Machine-learning estimates for known or invented materials (not first-principles results)

ML-DFT (r2SCAN) predicts that an isolated Al impurity in Y (#194) has a heat of solution ΔH_sol from the pure element of -0.7 eV.
ML-DFT (r2SCAN) gives an isolated Al impurity in Ru (#194) a heat of solution ΔH_sol from the pure element of -0.6 eV.
ML-r2SCAN+rVV10 gives a dilute Al_C center in C (#166) a heat of solution ΔH_sol from the pure element of 3.8 eV.
ML-DFT (r2SCAN) gives an isolated W impurity in Sn (#141) a heat of solution ΔH_sol from the pure element of 3.1 eV.
ML-r2SCAN+rVV10 gives an isolated As impurity in Bi-II a heat of solution ΔH_sol from the pure element of 0.2 eV.
ML-DFT (r2SCAN) gives an isolated Mo impurity in Rh a heat of solution ΔH_sol from the pure element of -1.0 eV.
ML-DFT (r2SCAN) predicts that an isolated Ir impurity in Mn (#194) has a heat of solution ΔH_sol from the pure element of -1.1 eV.
ML-r2SCAN+rVV10 predicts that an isolated Mo impurity in Fe (#166) has a heat of solution ΔH_sol from the pure element of 0.5 eV.